Formula & Space group & Theory & Surface energy per unit area [J m-2] \\
\hline
Gd$_{2}$Pd$_{5}$Cu$_{5}$(112) slab & Cmmm, no. 65 & ML-r²SCAN & 1.54 \\
triclinic CaSi$_{2}$O$_{5}$(110) slab & - & ML-r²SCAN & 0.91 \\
YW$_{2}$C$_{3}$(10$\bar{1}$4) slab & P6$_{3}$/mmc, no. 194 & ML-PBEsol & 2.59 \\
InCu$_{2}$TaSe$_{4}$(101) slab & P$\bar{4}$2m, no. 111 & ML-r²SCAN & 0.26 \\